Estimated by a model fitted to DFT

estimated r2SCAN+rVV10 gives a CoSi₂(110)/TaB₂(101̄1) stack a work of separation of 3.16 J/m^2.
estimated r2SCAN+rVV10 gives a TiTe₂(0001)/MgPd(110) stack a work of separation of 1.19 J/m^2.
estimated r2SCAN+rVV10 gives P63/mmc Be(10-11) on Pmc21 AlGaN2(110) [wurtzite (10-10)] (remark: this method failed a lab check: work of separation) a work of separation of 2.1 J/m^2.
estimated r2SCAN+rVV10 predicts that I4/mmm Sr2TiO4(110) on I4/mmm Sr2ZnN2(110) has a work of separation of 1.44 J/m^2.
estimated r2SCAN+rVV10 predicts that a HfMo₂(110)/CoPt(101) stack has a work of separation of 4.43 J/m^2.
estimated r2SCAN+rVV10 predicts that a NbBO₄(100)/tetragonal GeO₂(110) stack has a work of separation of 0.71 J/m^2.
estimated r2SCAN+rVV10 gives a PtIn₂(111)/NbP(001) stack a work of separation of 2.81 J/m^2.
estimated r2SCAN+rVV10 gives R-3m NaErS2(0001) on P63/mmc Al5C3N(0001) a work of separation of 0.33 J/m^2.
estimated r2SCAN+rVV10 gives R32 Ni3Se2(10-11) on P63/mmc Co(0001) a work of separation of 2.25 J/m^2.
estimated r2SCAN+rVV10 predicts that an Ac₂O₃(0001)/La₂O₂S(0001) stack has a work of separation of 2.02 J/m^2.
estimated r2SCAN+rVV10 predicts that a Mg(101̄1)/VFeSb(110) stack (remark: this method failed a lab check: work of separation) has a work of separation of 2.19 J/m^2.
estimated r2SCAN+rVV10 predicts that a Zr₂Se(010)/Cu₂CdSiS₄(010) stack (remark: this method failed a lab check: work of separation) has a work of separation of 1.89 J/m^2.
estimated r2SCAN+rVV10 gives a Ni₂B(101)/RuO₂(110) stack a work of separation of 2.57 J/m^2.
estimated r2SCAN+rVV10 gives a KCl(100)/BaNiO₃(112̄0) stack a work of separation of 0.59 J/m^2.
estimated r2SCAN+rVV10 predicts that a ScSe(100)/As(0001) stack has a work of separation of 0.59 J/m^2.
estimated r2SCAN+rVV10 predicts that a P(010)/FeBO₃(101̄1) stack has a work of separation of 0.37 J/m^2.
estimated r2SCAN+rVV10 predicts that a MoP₂(111)/Mg₂Ge(111) stack (remark: this method failed a lab check: work of separation) has a work of separation of 1.29 J/m^2.
estimated r2SCAN+rVV10 predicts that a Li₂AgSb(110)/Cu₂GeSe₃(010) stack has a work of separation of 0.99 J/m^2.
estimated r2SCAN+rVV10 gives Fddd TiSi2(001) on Fm-3m Pt(100) a work of separation of 5.11 J/m^2.
estimated r2SCAN+rVV10 predicts that Pm-3m Ni3Ge(100) on P63/mmc Ti(0001) has a work of separation of 6.01 J/m^2.
estimated r2SCAN+rVV10 predicts that a Hf₃Al₃C₅(0001)/rhombohedral CuAlO₂(112̄0) stack (remark: this method failed a lab check: work of separation) has a work of separation of 2.13 J/m^2.
estimated r2SCAN+rVV10 predicts that an YCu₅(101̄0)/Cu₂SiSe₃(010) stack (remark: this method failed a lab check: work of separation) has a work of separation of 2.19 J/m^2.
estimated r2SCAN+rVV10 gives a MnAl(001)/CuTe(001) stack a work of separation of 1.45 J/m^2.
estimated r2SCAN+rVV10 gives R-3m PtTe(0001) on R-3m RbHoS2(11-20) (remark: this method failed a lab check: work of separation) a work of separation of 0.41 J/m^2.
estimated r2SCAN+rVV10 gives Pnnm Pd2B(010) on I4/mcm Ni2B(101) a work of separation of 3.75 J/m^2.
estimated r2SCAN+rVV10 gives a Mo₂GaC(101̄0)/YB₁₂(110) stack a work of separation of 2.65 J/m^2.
estimated r2SCAN+rVV10 predicts that the K(110)/Sr-terminated SrSnO₃(010) interface (remark: this method failed a lab check: a work of adhesion's change between two substrates) has a work of separation of 0.54 J/m^2.
estimated r2SCAN+rVV10 predicts that a HfH₂(101)/NdZn(110) stack has a work of separation of 1.92 J/m^2.
estimated r2SCAN+rVV10 gives a HfH₂(112)/IrO₂(110) stack a work of separation of 4.11 J/m^2.
estimated r2SCAN+rVV10 gives a Rh(110)/MgAl₂O₄(110) stack (remark: this method failed a lab check: work of separation) a work of separation of 1.43 J/m^2.
estimated r2SCAN+rVV10 predicts that P-3m1 MgBe2N2(0001) on P-3c1 Mg4Nb2O9(0001) has a work of separation of 1.55 J/m^2.
estimated r2SCAN+rVV10 gives a NbGa₃(101)/Sn(100) stack a work of separation of 1.85 J/m^2.